Estimated by a model fitted to DFT

Formula	Functional	Remark	Ideal work of separation [J/m^2]
Rh(001)–SnO2(100) interface	ML-r2SCAN+rVV10	this method failed a lab check: a work of adhesion's change between two substrates	2.1
P63/mcm Zr5Si3(0001) on P6/mmm YGa2(11-20)	ML-r2SCAN+rVV10	-	2.86
Ni3Ge(100) on top of CuAl2(110)	ML-r2SCAN+rVV10	-	4.92
TaSe3(001) on top of ZrCoBi(110)	ML-r2SCAN+rVV10	this method failed a lab check: work of separation	1.27
PrH2(111) on top of BaO(100)	ML-r2SCAN+rVV10	this method failed a lab check: work of separation	0.51
R-3c Zr3O(0001) on Fm-3m Pt(100)	ML-r2SCAN+rVV10	-	6.57
Cu3Ge(001) on top of NbP(001)	ML-r2SCAN+rVV10	-	3.54
Dy(10-11) on top of KCl(100)	ML-r2SCAN+rVV10	this method failed a lab check: work of separation	0.35
PaAs(100) on top of ThP(100)	ML-r2SCAN+rVV10	-	2.47
trigonal La2O3(01-11) on top of KErS2(0001)	ML-r2SCAN+rVV10	-	0.33
Ti2AlC(0001) on top of hexagonal MoTe2(0001)	ML-r2SCAN+rVV10	this method failed a lab check: work of separation	2.13
MnPt(110) on top of MoSi2(001)	ML-r2SCAN+rVV10	-	3.41
CrB4(101) on top of ZrIr3(100)	ML-r2SCAN+rVV10	-	5.09
Fddd Ag2SO4(011) on Fm-3m K2Te(110)	ML-r2SCAN+rVV10	-	1.14
TiAl(101)–baddeleyite-type ZrO2(−111) interface	ML-r2SCAN+rVV10	this method failed a lab check: a work of adhesion's change between two substrates	1.62
Hf3Ge(100) on top of ScPt3(100)	ML-r2SCAN+rVV10	-	5.14
Mg(10-11) on top of ZnSe(110)	ML-r2SCAN+rVV10	this method failed a lab check: work of separation	0.92
FeRh(110) on top of cubic ZrO2(111)	ML-r2SCAN+rVV10	this method failed a lab check: work of separation	1.43
LuRh2(110) on top of Nb3Sn(110)	ML-r2SCAN+rVV10	-	5.87
CoAl(110) on top of TlInS2(0001)	ML-r2SCAN+rVV10	this method failed a lab check: work of separation	0.74
W(110)–OsO2(101) interface	ML-r2SCAN+rVV10	this method has passed no lab check, and failed one on pairs that react	4.53
Si(100) on top of Na3OCl(100)	ML-r2SCAN+rVV10	-	1.83
Ca(100) on top of Bi2GeO5(100)	ML-r2SCAN+rVV10	this method failed a lab check: work of separation	2.83
PdSb2(100) on top of SnO2(100)	ML-r2SCAN+rVV10	this method failed a lab check: work of separation	0.67
Ti8C5(0001) on top of LaSe(100)	ML-r2SCAN+rVV10	-	2.04
ErMg(110) on top of SrTiO3(110)	ML-r2SCAN+rVV10	this method failed a lab check: work of separation	2.66
Fm-3m InTe(110) on Cmcm ZrSi(010)	ML-r2SCAN+rVV10	-	0.99
I4/mcm CoSn2(110) on P-3m1 Sc2C(01-11)	ML-r2SCAN+rVV10	-	2.03
C2/m Nb6C5(11-1) on R-3m Ti5Al2C3(0001)	ML-r2SCAN+rVV10	-	3.96
ScSb(100) on top of SrIn2P2(0001)	ML-r2SCAN+rVV10	this method failed a lab check: work of separation	1.23
SrSn(001) on top of Au(111)	ML-r2SCAN+rVV10	-	1.71
P4/mmm CoPt(001) on I4/mcm Zr2Ni(211)	ML-r2SCAN+rVV10	-	5.19